Estimates, from a fitted model

# ML-estimated E_g [eV]; ML-estimated thermal conductivity [W/(cm K)]
InRbSe₃Zn: 2.37 0.0101
Tl₀.₄₅K₂.₅₅NaCr₂O₈: 2.45 0.0144
Sn0.56Ti0.44O2: 3.46 0.142
Tl2Cd3SnHgSe7: 1.46 0.00383
Sr₀.₉₂Ba₁.₀₈TeO₄: 3.78 0.0123
La₁.₆Sm₀.₄O₃: 5.09 0.0222
Ba₂GeInLaTe₇: 1.01 0.00430
KSe: 1.70 0.0110
KLaTe3O8 (R-3): 3.64 0.0119
NbOP: 1.05 0.085
Li₀.₉₉H₀.₀₁NbO₃: 3.91 0.0445
Ga₃La₄O₁₂Pr: 4.75 0.0221
Li₀.₉₅K₀.₀₅F: 12.47 0.070
RuAs3GeO11: 2.43 0.0404
AgBaSc₃Se₆: 1.42 0.0121
Ga₀.₁₃Sn₀.₈₇Te: 0.25 0.0105
As₂Cs₃In: 1.11 0.0063
La₂MnN₂O₂: 1.15 0.0351
Na0.96Ag0.04SbS2 (Fm-3m): 1.65 0.0101
Dy₂SiTe₅: 0.80 0.0085
Cu2Ni0.03Co0.97GeS4: 1.66 0.0363
BaBi38O58: 2.91 0.0111
Ca2NiRuO6: 0.41 0.0258
CoFSe: 1.82 0.0423